Estimated by a model fitted to DFT

| Formula | Symmetry | Case | Method | Migration barrier [eV] |
|---|---|---|---|---|
| SiC | P63mc | Sc migration by the vacancy mechanism, 4H, on Si's site, paired with a vacancy of Si, charge -1 | ML-r²SCAN | 4.43 |
| HfO2 | P21/c | Ru migration by the interstitial mechanism, monoclinic, charge +2 | ML-estimated r²SCAN | 3.64 |
| rutile GeO$_2$ | - | I hopping between interstitial positions, +3 charge state | estimated HSE | 1.54 |
| tetragonal ZrO$_2$ | - | Sb hopping between interstitial positions, +5 charge state | ML-estimated r²SCAN | 2.83 |